Estimates for ideal, clean interfaces

crystal, functional, remark, work of separation [J/m2]
rhombohedral RbDyO2(10-14)/cubic TiPtGe(110) interface, estimated r²SCAN+rVV10, -, 1.51
P-4m2 InGaP2(100) [zincblende (110)] on Pnnm FeAs2(101), estimated r²SCAN+rVV10, -, 1.36
Pnma CaZrO3(100) on Pnma La2TiO5(001), estimated r²SCAN+rVV10, -, 1.69
bcc Na(110)/chalcopyrite CuAlTe2(110) interface, estimated r²SCAN+rVV10, this method failed a lab check: work of separation, 0.89
hexagonal TiB2(10-11)/TiSi2-type RuAl2(001) interface, estimated r²SCAN+rVV10, this method failed a lab check: work of separation, 3.21
monoclinic Nb2Se(001)/tetragonal ZrH2(101) interface, estimated r²SCAN+rVV10, -, 1.35
fcc Cu(110)/orthorhombic TiGe2(010) interface, estimated r²SCAN+rVV10, -, 2.39
L10 MnPt(001)/cubic KZnF3(100) interface, estimated r²SCAN+rVV10, this method failed a lab check: work of separation, 1.4
orthorhombic IrSi(010)/tetragonal TiAl(001) interface, estimated r²SCAN+rVV10, -, 4.99
La(001) coating on MgF2(101) (rutile structure), estimated r²SCAN+rVV10, this method failed a lab check: a work of adhesion's change between two substrates, 0.71
Pnma PtGe(001) on Fd-3m YIr2(100), estimated r²SCAN+rVV10, -, 3.2
rhombohedral Pt3Te4(0001)/cubic LaSn3(111) interface, estimated r²SCAN+rVV10, -, 0.92
Co(0001) on Li2CO3(001) (zabuyelite structure), estimated r²SCAN+rVV10, this method failed a lab check: a work of adhesion's change between two substrates, 0.42
tetragonal CoPt(001)/orthorhombic RuB2(110) interface, estimated r²SCAN+rVV10, -, 4.48
cubic TiN(100)/A15 Cr3Si(100) interface, estimated r²SCAN+rVV10, -, 2.62
Cmcm Fe3Al2Si4(010) on Pmmn Cu3Sn(100), estimated r²SCAN+rVV10, -, 2.49
bcc Mo(110)/orthorhombic YFeO3(100) interface, estimated r²SCAN+rVV10, this method failed a lab check: work of separation, 2.63
orthorhombic Cu2GeTe3(101)/hexagonal Sc2O2S(0001) interface, estimated r²SCAN+rVV10, this method failed a lab check: work of separation, 0.55
orthorhombic BaPdS2(110)/rhombohedral AlF3(01-12) interface, estimated r²SCAN+rVV10, -, 0.33
tetragonal BaSrTi2O6(110) [perovskite (100)]/orthorhombic AlInN2(010) [wurtzite (10-10)] interface, estimated r²SCAN+rVV10, -, 1.42
bcc Li(110)/fluorite-type NiSi2(111) interface, estimated r²SCAN+rVV10, -, 2.23
L12 ScRh3(100)/tetragonal Sm2O2Te(102) interface, estimated r²SCAN+rVV10, this method failed a lab check: work of separation, 1.96
hexagonal K3Sb(0001)/tetragonal Ba2CaWO6(101) interface, estimated r²SCAN+rVV10, -, 1.21
orthorhombic Pd7Se4(010)/orthorhombic PdSi(101) interface, estimated r²SCAN+rVV10, -, 2.4